Learned estimates of DFT results (not calculations)

ML-r²SCAN run on Ca2Mo3Os (space group P63/mmc, No. 194) finished: predicted band gap = 0.00 eV